Estimates from a network trained on simulations (not calculations)

1. a-ZrO2 with a largely disordered CaMo metal gate, with 7 interfacial O atoms per nm²: ML-DFT-r2SCAN (remark: a learned potential made the glass; this method failed a lab check) WF_eff 3.5 eV
2. a-Al2O3 with a Ta3V metal gate, with 4.5 interfacial O atoms per nm²: ML-DFT-r2SCAN (remark: a learned potential made the glass; this method failed a lab check) WF_eff 4.1 eV
3. crystalline NbAlC2 on amorphous HfO2 with 4.5 O/nm² between them: ML-DFT-r2SCAN (remark: a learned potential made the glass; this method failed a lab check) WF_eff 3.8 eV
4. a-Al2O3 with a crystalline Nb3HfC4 metal gate, with 4.5 interfacial O atoms per nm²: ML-DFT-r2SCAN (remark: a learned potential made the glass; this method failed a lab check) WF_eff 4.1 eV
5. a-Al2O3 with a Re3Bi metal gate: ML-DFT-r2SCAN (remark: a learned potential made the glass; this method failed a lab check) WF_eff 4.4 eV
6. a-Al2O3 with an Al3Zr metal gate, with 2 interfacial O atoms per nm²: ML-DFT-r2SCAN (remark: a learned potential made the glass; this method failed a lab check) WF_eff 3.7 eV
7. TiCo on amorphous SiO2: ML-DFT-r2SCAN (remark: a learned potential made the glass; this method failed a lab check) WF_eff 3.8 eV
8. a-HfSiO4 with a Sb3Mo metal gate, with 7 interfacial O atoms per nm²: ML-DFT-r2SCAN (remark: a learned potential made the glass; this method failed a lab check) WF_eff 5.1 eV
9. a-Al2O3 with a crystalline Ag3Ni metal gate: ML-DFT-r2SCAN (remark: a learned potential made the glass; this method failed a lab check) WF_eff 4.5 eV
10. a-HfSiO4 with a Hf metal gate: ML-DFT-r2SCAN (remark: a learned potential made the glass; this method failed a lab check) WF_eff 3.9 eV
11. largely disordered La3Bi on amorphous ZrO2 with 4.5 O/nm² between them: ML-DFT-r2SCAN (remark: a learned potential made the glass; this method failed a lab check) WF_eff 3.4 eV
12. a-ZrO2 with an IrTl metal gate: ML-DFT-r2SCAN (remark: a learned potential made the glass; this method failed a lab check) WF_eff 4.1 eV